# Machine-learning estimates

Task: estimate the ML-r²SCAN result for the Cs2TaF7 (-111) surface (#1) (from the bulk band edges).
Answer: E_vac − E_VBM 8.5 eV

Task: estimate the ML-r²SCAN result for the BaCaAl2F10 (11-20) surface (#146) (from the bulk band edges).
Answer: E_vac − E_VBM 9.8 eV

Task: estimate the ML-r²SCAN+rVV10 result for the (001) surface of CrBiSe3 (Pnma) (from the bulk band edges).
Answer: E_vac − E_VBM 5.2 eV

Task: estimate the ML-r²SCAN result for the (102) surface of SrAcSn3AsSe5 (Pnma) (from the bulk band edges).
Answer: E_vac − E_VBM 4.5 eV

Task: estimate the ML-HSE06 result for the NiMgCo2F8 (011) surface (#10) (from the bulk band edges).
Answer: E_vac − E_VBM 8.1 eV

Task: estimate the ML-HSE06 result for the Na2Al2SiGeO8 (101) surface (#62) (from the bulk band edges).
Answer: E_vac − E_VBM 7.9 eV

Q: What does ML-HSE06 give for the Tl2Si3TeSe5S (010) surface (#2) (from the bulk band edges)?
A: The E_vac − E_VBM is 5.6 eV.

Q: What does ML-HSE06 give for the Sr2CaTeO6 (221) surface (#225) (from the bulk band edges)?
A: The E_vac − E_VBM is 5.7 eV.

Task: estimate the ML-r²SCAN+U result for the Ca2Ti3O8 (310) surface (#12) (from the bulk band edges).
Answer: E_vac − E_VBM 6.9 eV

Q: What does ML-HSE06 give for the KHZr2O4 (010) surface (#14) (from the bulk band edges)?
A: The E_vac − E_VBM is 5.2 eV.

Q: What does ML-r²SCAN give for the (110) surface of ZnNbF6 (Fm-3m) (from the bulk band edges)?
A: The E_vac − E_VBM is 5.1 eV.

Task: estimate the ML-r²SCAN result for the RbPuSbO6 (114) surface (#74) (from the bulk band edges).
Answer: E_vac − E_VBM 5.8 eV